Surrogate-model predictions for known or invented materials (not calculations)

Crystal  Symmetry  Case  Method  Dissolution energy from the elemental solute [eV]
Au  No. 227  Pt at infinite dilution  ML-DFT (r2SCAN)  0.03
Al  No. 225  Sb at infinite dilution  ML-DFT (r2SCAN)  1.37